Estimated by a model fitted to DFT

[estimated r²SCAN] zincblende ZnSe in F-43m, No. 216, Hf_i migration, net charge +4: migration barrier = 1.65 eV
[surrogate r²SCAN] tetragonal ZrO2 in P42/nmc, No. 137, Be–vacancy pair moving on the Zr sublattice, net charge -6: migration barrier = 2.14 eV